crystal; functional; remark; work of separation (WoS) [J/m²]
LaSb(100)/TeO3(12-32); ML-r2SCAN+rVV10; this method failed a lab check; 3.27
Ag(110)/Ta3N5(001); ML-r2SCAN+rVV10; this method failed a lab check; 1.41
P4/mmm Sr2Nb5O9(001) on Pnma Pt2Ge3(100); ML-r2SCAN+rVV10; this method failed a lab check; 1.60
NdPO4(001)/TlBr(110), lattice match 3; ML-r2SCAN+rVV10; this method failed a lab check; 0.60
SrMoO4(001)/Na3P(10-10); ML-r2SCAN+rVV10; this method failed a lab check; 0.45
Pd7Se4(100)/ScN(100); ML-r2SCAN+rVV10; this method failed a lab check; 1.61
P63/mmc Hf(0001) on R-3m SnSb2Te4(0001); ML-r2SCAN+rVV10; this method failed a lab check; 2.02
MnBi(10-11)/YGe(001); ML-r2SCAN+rVV10; this method failed a lab check; 1.71